Sr3Pt8In (R3m), In–Sr exchange defect, charge: 0 / ML-r2SCAN / formation energy of a pair of neighbouring anti-site defects 0.79 eV